Estimates, from a fitted model

Table. ML-estimated elastic constant C44 [GPa].
Sr₂Li₃Zn₁₀Ag₃ | 29.4
La₁₀S₁₄O | 35.7
CaSi₂.₇Ga₀.₃ | 42.3
ZrTi₂ (Fd-3m) | 33.1
NiH₂ | 78
GdIr₅Al₂ | 93
La₀.₆Gd₀.₄ | 17.4
Y₀.₃₆Hf₀.₆₄O₁.₉₀₉ | 93
Ho₃Lu₄Co₂₉B₁₀ (P4/nmm) | 91
Ta0.9Mn2.1 | 114
BaSi3Ir | 63
Rh₆O (R-3) | 102
Zn0.9Ga0.1 | 36.4
V₀.₈₁Cr₀.₁₉ (Im-3m) | 41.9
Sn₀.₉₉Si₀.₀₁ | 23.8
Fe2.925Ca0.081Mg0.069Al1.9Ge0.2Si2.8O12 | 93
Ce₂MnV | 16.2
Cd2Sn | 16.2
Tm₂Ho₂V₂O₁₁ | 53
Fe₀.₀₃Ni₀.₉₇ | 131
CdCrF₇KNa | 21.7
BeRh | 142
Mg₄PdO₆ | 96
Ba₃Mg₂Te₂S₃ | 21.5
Cs₂CdSbTeBr₅ | 8.5
Ga4C3 (R-3m) | 83
Fe1.8Ni2.2 | 118
Co3Ge | 48.1
Kr₀.₇₅Zn₀.₂₅ | 4.07
Al1.2Pt2.8 | 95
Ba₂Mn₃As₁.₄P₀.₆O₂ (I4/mmm) | 43.0
V₂C₃ | 171